## NiTe2/1L-MoS2
ML-r²SCAN+rVV10 with HSE06 band edges results
remark: this method failed a lab check
electron injection barrier: 0.54 eV

## Tl(0001)/1L-Bi2Se3
ML-r²SCAN+rVV10 with HSE06 band edges results
remark: this method failed a lab check
electron injection barrier: -0.89 eV

## Ru(0001)/1L-MoSSe (Se side down)
ML-r²SCAN+rVV10 with HSE06 band edges results
remark: this method failed a lab check
electron injection barrier: 0.93 eV

## monolayer PtS2 on TaC(100)
ML-r²SCAN+rVV10 with HSE06 band edges results
remark: this method failed a lab check
electron injection barrier: 0.75 eV

## TaSe2/1L-SnSe2
ML-r²SCAN+rVV10 with HSE06 band edges results
remark: this method failed a lab check
electron injection barrier: 0.52 eV

## Cu3Au(111)/1L-BiOI
ML-r²SCAN+rVV10 with HSE06 band edges results
remark: this method failed a lab check
electron injection barrier: -0.45 eV

## monolayer PtTe2 on AuAl2(111)
ML-r²SCAN+rVV10 with HSE06 band edges results
remark: this method failed a lab check
electron injection barrier: 0.79 eV

## monolayer phosphorene on Nb2CS2
ML-r²SCAN+rVV10 with HSE06 band edges results
remark: this method failed a lab check
electron injection barrier: 1.31 eV

## PtTe2/1L-SnO
ML-r²SCAN+rVV10 with HSE06 band edges results
remark: this method failed a lab check
electron injection barrier: 2.05 eV

## Au(110)/1L-WSi2N4
ML-r²SCAN+rVV10 with HSE06 band edges results
remark: this method failed a lab check
electron injection barrier: 1.26 eV

## Mo(111)/1L-PtS2
ML-r²SCAN+rVV10 with HSE06 band edges results
remark: this method failed a lab check
electron injection barrier: 1.74 eV

## Ir(111)/1L-GaS
ML-r²SCAN+rVV10 with HSE06 band edges results
remark: this method failed a lab check
electron injection barrier: 0.92 eV

## IrTe2/1L-PtSe2
ML-r²SCAN+rVV10 with HSE06 band edges results
remark: this method failed a lab check
electron injection barrier: 0.81 eV

## TaSe2/1L-SnO
ML-r²SCAN+rVV10 with HSE06 band edges results
remark: this method failed a lab check
electron injection barrier: 3.06 eV

## Ca2N/1L-SnS2
ML-r²SCAN+rVV10 with HSE06 band edges results
remark: this method failed a lab check
electron injection barrier: 0.14 eV

## 1T-TaSe2/1L-PtSe2
ML-r²SCAN+rVV10 with HSE06 band edges results
remark: this method failed a lab check
electron injection barrier: 0.86 eV

## monolayer Sb2Te3 on IrTe2
ML-r²SCAN+rVV10 with HSE06 band edges results
remark: this method failed a lab check
electron injection barrier: 0.23 eV

## monolayer SnO on MoSi2(110)
ML-r²SCAN+rVV10 with HSE06 band edges results
remark: this method failed a lab check
electron injection barrier: 1.62 eV

## monolayer SnS on NbSe2
ML-r²SCAN+rVV10 with HSE06 band edges results
remark: this method failed a lab check
electron injection barrier: 1.87 eV

## monolayer HfSe2 on TaN(110)
ML-r²SCAN+rVV10 with HSE06 band edges results
remark: this method failed a lab check
electron injection barrier: 0.14 eV

## monolayer BiOBr on Cu3Au(111)
ML-r²SCAN+rVV10 with HSE06 band edges results
remark: this method failed a lab check
electron injection barrier: -0.33 eV

## monolayer α-In2Se3 (tetrahedral In down) on Ir(100)
ML-r²SCAN+rVV10 with HSE06 band edges results
remark: this method failed a lab check
electron injection barrier: 0.12 eV

## monolayer GaSe on Co(10-10)
ML-r²SCAN+rVV10 with HSE06 band edges results
remark: this method failed a lab check
electron injection barrier: 0.76 eV

## AuAl2(111)/1L-arsenene
ML-r²SCAN+rVV10 with HSE06 band edges results
remark: this method failed a lab check
electron injection barrier: 0.64 eV